Learned estimates of DFT results for materials that may not exist (not first-principles results).

Task: estimate the ML-r2SCAN, quasi-harmonic to first order result for Ti12InB4C2N4 (R-3m).
Answer: average linear CTE at 300 K (r2SCAN) 7 ppm/°C

Q: What does ML-r2SCAN give for P3Ag4Sn2Ge2 (Immm)?
A: The predicted band gap is 0.0 eV.

Q: What does ML-r2SCAN+rVV10 give for the (110) facet of LiIn2Ga (Pnma)?
A: The electron work function is 4.0 eV.

Q: What does ML-r2SCAN+rVV10 with HSE06 band edges give for SnS2(0001) on top of tetragonal BaTiO3(210), fit 3?
A: The valence-band offset (film minus the substrate) is -1.0 eV.

Q: What does ML-r2SCAN+rVV10 with HSE06 band edges give for LiTaO3(11-20) contacted by Fe3C(110) (remark: this method failed a lab check)?
A: The n-type Schottky barrier is 1.3 eV.

Q: What does ML-HSE06 + SOC give for the In0.25Ga0.75As0.6875Sb0.3125/CdSe heterojunction grown on AlAs0.125Sb0.875(001) (remark: this method failed a lab check)?
A: The conduction-band offset (second layer minus the first layer) is 0.0 eV.

Task: estimate the ML-HSE06 result for a ruthenium dopant on an arsenic site (Ru_As) in cadmium arsenate (Cd3(AsO4)2) (P21/c) (remark: further charges may be stable).
Answer: (+1/0) level relative to the valence band maximum 2.6 eV

Q: What does ML-r2SCAN+rVV10 give for the (10-2) facet of Ba2GaSiN (P21/m)?
A: The surface energy is 0.7 J/m^2.